# ML estimates for real and hypothetical materials (not simulated directly)

Calculations on C on O's site in Cs4Tl2Ti2O7 in P21/c with ML-r²SCAN with HSE06 band edges (remark: further charges may be stable) yield a (0/-1) CTL above the VBM of 2.40 eV.